Estimated by a model fitted to DFT

## P-6m2 WN(10-10) grown on P63/mmc Ti3Al(10-10)
estimated r2SCAN+rVV10 results
work of interfacial separation: 3.66 J/m²

## Imm2 Cu2GeTe3(010) on P3121 Te(10-10)
estimated r2SCAN+rVV10 results
remark: this method failed a lab check: work of separation
work of interfacial separation: 0.45 J/m²

## Pmmn Cu3Sn(021) grown on I4/m Ti5Se4(110)
estimated r2SCAN+rVV10 results
work of interfacial separation: 1.14 J/m²

## P6/mmm TiB2(10-11) on P6/mmm LaGa2(10-12)
estimated r2SCAN+rVV10 results
work of interfacial separation: 2.2 J/m²

## Fm-3m LaS(100) grown on R-3m CuFeO2(01-12)
estimated r2SCAN+rVV10 results
remark: this method failed a lab check: work of separation
work of interfacial separation: 1.17 J/m²

## Al3Sc(111) on top of B-ended MoB2(0001)
estimated r2SCAN+rVV10 results
remark: this method has passed no lab check, and failed one on pairs that react
work of separation (WoS): 3.02 J/m²

## Im-3m Na(111) grown on Fm-3m CoSi2(111)
estimated r2SCAN+rVV10 results
work of interfacial separation: 1.65 J/m²

## Fm-3m Cu(100) grown on Fm-3m Fe3Al(111)
estimated r2SCAN+rVV10 results
work of interfacial separation: 3.07 J/m²

## I-42d ZnGeAs2(110) on F-43m ZnSe(110)
estimated r2SCAN+rVV10 results
work of interfacial separation: 1.25 J/m²

## P42/mnm Ti2N(210) grown on P4/mbm Nb3B2(100)
estimated r2SCAN+rVV10 results
work of interfacial separation: 4.27 J/m²

## Pnma Fe3C(110) on Pm-3m NdHg(111)
estimated r2SCAN+rVV10 results
work of interfacial separation: 2.75 J/m²

## Pm-3m YMg(100) grown on P-421c Pd4Se(110)
estimated r2SCAN+rVV10 results
work of interfacial separation: 4.71 J/m²

## I4/m Nb4N5(001) grown on P4/nmm AcOBr(001)
estimated r2SCAN+rVV10 results
remark: this method failed a lab check: work of separation
work of interfacial separation: 0.39 J/m²

## Fm-3m LaS(100) grown on R-3m Ti8C5(01-12)
estimated r2SCAN+rVV10 results
work of interfacial separation: 1.57 J/m²

## C2/c Ba2ZnO3(001) grown on Fm-3m AgBr(100)
estimated r2SCAN+rVV10 results
work of interfacial separation: 0.89 J/m²

## I41/amd BaCu2O2(001) grown on Fm-3m TbN(100)
estimated r2SCAN+rVV10 results
work of interfacial separation: 1.35 J/m²

## P63/mmc RhTe(10-10) grown on I-42m Cu2ZnGeSe4(101)
estimated r2SCAN+rVV10 results
remark: this method failed a lab check: work of separation
work of interfacial separation: 0.67 J/m²

## Cmcm Fe3Al2Si4(010) on P63/m Nb3Se4(10-10)
estimated r2SCAN+rVV10 results
work of interfacial separation: 2.08 J/m²

## Li(110) on top of LiTaO3(10−10)
estimated r2SCAN+rVV10 results
remark: this method failed a lab check: a work of adhesion's change between two substrates
work of separation (WoS): 1.49 J/m²

## P3121 BiPO4(0001) grown on P-3m1 SnS2(0001)
estimated r2SCAN+rVV10 results
work of interfacial separation: 0.18 J/m²

## P21/c Co2Al9(101) on Pm-3m Na3OCl(110)
estimated r2SCAN+rVV10 results
remark: this method failed a lab check: work of separation
work of interfacial separation: 1.29 J/m²

## Ag(111) on SrMoO3(110) (cubic perovskite structure)
estimated r2SCAN+rVV10 results
remark: this method has passed no lab check, and failed one on pairs that react
work of separation (WoS): 1.01 J/m²

## P21/c Pb2O3(10-1) grown on Fm-3m KH(100)
estimated r2SCAN+rVV10 results
work of interfacial separation: 0.72 J/m²

## Pm-3n Nb3Te(110) grown on Ama2 Sr2SnS4(100)
estimated r2SCAN+rVV10 results
remark: this method failed a lab check: work of separation
work of interfacial separation: 2.28 J/m²

## I41md NbAs(101) grown on P-3m1 NiTe2(0001)
estimated r2SCAN+rVV10 results
work of interfacial separation: 1.36 J/m²

## Pnma GeS(001) grown on I-4 ZnGa2Se4(100)
estimated r2SCAN+rVV10 results
work of interfacial separation: 0.25 J/m²

## P-3m1 Hf2N2S(0001) grown on Cmcm CaSO4(100)
estimated r2SCAN+rVV10 results
work of interfacial separation: 0.77 J/m²

## Fm-3m Co(111) grown on Im-3m Na(110)
estimated r2SCAN+rVV10 results
work of interfacial separation: 1.5 J/m²

## P63/mmc Ti(10-11) grown on Pna21 BiInO3(100)
estimated r2SCAN+rVV10 results
remark: this method failed a lab check: work of separation
work of interfacial separation: 5.05 J/m²

## Pm-3m CoGa(110) grown on Cmcm NiB(111)
estimated r2SCAN+rVV10 results
work of interfacial separation: 3.55 J/m²

## Pm-3m LuPd(100) grown on Pm-3m FeNi3(100)
estimated r2SCAN+rVV10 results
work of interfacial separation: 4.13 J/m²

## Pm-3m ThTe(100) grown on Pnma Sb2Se3(100)
estimated r2SCAN+rVV10 results
remark: this method failed a lab check: work of separation
work of interfacial separation: 3.38 J/m²